Surrogate-model predictions

We ran estimated r²SCAN+rVV10 on a film of nickel nitride (0001) [P6_322] on ThIr5(0001) [P6/mmm] and found that its work of separation is 4.99 J/m².
We ran estimated r²SCAN+rVV10 on a film of copper(111) [Fm-3m] on Bi2OS2(001) [P4/nmm] (remark: this method failed a lab check: work of separation) and found that its work of separation is 0.92 J/m².
We ran estimated r²SCAN+rVV10 on a film of zirconium disilicide (001) [Cmcm] on iron diselenide (010) [Pnnm] (remark: this method failed a lab check: work of separation) and found that its work of separation is 1.63 J/m².
We ran estimated r²SCAN+rVV10 on a film of cadmium sulfide (111)B [F-43m] on aluminum arsenide (111)A [F-43m] and found that its work of separation is 2.05 J/m².